# Estimates from a network trained on simulations for possibly hypothetical materials (not simulated directly)

amorphous Si0.9Ga0.1O1.42N0.35 on InSb by ML-r²SCAN with hybrid band edges (remark: a learned potential made the glass; this method failed a lab check) => electron barrier 4.23 eV
amorphous As14Sb27Cu23Te36 by ML-r²SCAN with HSE06's shift (remark: a learned potential made the glass; this method failed a lab check) => estimated Tauc gap 0.65 eV
TlAc(SeO4)2 (C2/m), neutral Ac vacancy, Ac-rich by ML-r²SCAN => formation energy 14.44 eV
Ca3YTi2Si2O12 (Pm) by ML-HSE06 => estimated band gap 1.39 eV
P63mc MoN(10-10) on Pnma NiSi(001), fit 3 by ML-r²SCAN+rVV10 (remark: this method failed a lab check) => work of separation 3.12 J/m²
KAg23S8F8 (P1) by ML-r²SCAN => shear modulus 9.1 GPa
Cu2HgSiTe2S2 (C2), H_i defect by an ML model of the study of a defect (r²SCAN, against HSE06's band edges) (remark: further charges may be stable) => defect's formation energy in mid-gap, under the growth that favours it 1.53 eV
body-centered cubic Mo, iron dissolved at low concentration by ML-r²SCAN => heat of solution from its element 0.61 eV
Rb2Ge12O25 (P1) by ML-HSE06 (remark: without LO-TO splitting) => highest zone-center phonon 991 cm⁻¹
La/GaN(000-1) Schottky junction by ML-r²SCAN => interface energy -1.31 J/m²
Sr2PdRu2O8 (C2/m) by ML-r²SCAN => static dielectric constant 13.1
Hf5Te4 (I4/m) by ML-HSE06 => estimated band gap 0.00 eV
PdSi/InP(100) Schottky junction by ML-r²SCAN => interface energy 0.69 J/m²
Zn (P63/mmc), zirconium dissolved at low concentration by ML-r²SCAN => heat of solution from its element -0.40 eV
RbCrO2 (R3m) by ML-HSE06 => estimated band gap 4.23 eV
W3MoS8 (P-6m2) by ML-r²SCAN+rVV10 => mean lattice thermal conductivity with one isotope of each element at 300 K by the Boltzmann equation in r2SCAN 141 W/(m K)